Approximate values from a learned model (not first-principles results).

ML-r2SCAN+rVV10 run on Bi2CuInSe5 in Cmc21 finished: enthalpy of formation = -0.43 eV per atom